Compound  Symmetry  System  Method  Remark  Result
amorphous silicon aluminum yttrium oxynitride (Si0.64Al0.29Y0.07O1.149N0.447)  -  -  ML-r²SCAN  a learned potential made the glass  formation energy -2.44 eV per atom
BiAsSe4  P21/c  arsenic self-interstitial  ML-r2SCAN with HSE06 band edges  further charges may be stable  ε(0/-1) − E_v 1.13 eV
amorphous Al90Au10 oxynitride with 5% N  -  -  ML-r²SCAN  a learned potential made the glass  zero-frequency dielectric constant 9.3
Fe2O5  Pmmn  -  ML-HSE  -  predicted VBM–CBM gap 1.05 eV
Sc  Fm-3m  dilute Y solute  ML-r²SCAN  -  solution energy E_sol (elemental solute reference) 0.49 eV
Tl6Te3S  C2/m  -  ML-r2SCAN+rVV10  -  predicted VBM–CBM gap 0.10 eV
ScGa7N8  Cm  zinc-on-scandium substitution, in the growth environment that most promotes this defect  ML-r2SCAN with HSE06 band edges  further charges may be stable  defect formation energy at mid-gap 0.21 eV
hexagonal chromium antimonide (10-10)/orthorhombic BaPdS2(110) contact  -  -  ML-r2SCAN+rVV10 with HSE06 band edges  this method failed a lab check  Schottky barrier Φ_n 0.19 eV